Throughout this document, values are a machine-learned model's estimates of what the named functional would produce, not calculations or measurements. Some random noise has been added.

Our ML-r2SCAN+rVV10 estimate of the work of separation (relaxed separated slabs minus the joined interface, per unit area, with the impurity on its preferred side) for an overlayer of Fe(110) on Pd-ended PdCoO2(0001) (delafossite structure) with 13.1 atoms/nm² of Mn at the buried interface (remark: this method has passed no lab check, and failed one on pairs that react) is 5.6 J/m2.
The relaxed work of adhesion that ML-r2SCAN+rVV10 assigns to Ga2O3(11-20) (corundum structure) coated with Rh(001), with H at an areal density of 11.7 nm^-2 at the boundary (remark: this method failed a lab check: a work of adhesion's change between two substrates) is about 1.08 J/m2.
With the ML-r2SCAN+rVV10 functional, the relaxed work of separation for the Ga(010)/Sr-ended cubic perovskite-type SrVO3(001) boundary decorated with H at 6.9 atoms per nm² (remark: this method has passed no lab check, and failed one on pairs that react) works out to 0.9 J/m2.
For Ru(0001) on PbO(001) (litharge structure) with an amount of S equivalent to 0.87 ML where the two meet (remark: not checked against measurements), we find the ML-r2SCAN relaxed film-substrate work of separation to be 0.1 J/m2.
The relaxed interfacial work of separation obtained with ML-r2SCAN+rVV10 for an interface holding 13.0 O atoms per square nanometre between Ag(111) and GeO2(101) (rutile structure) (remark: this method failed a lab check: a work of adhesion's change between two substrates) is 0.71 J/m².
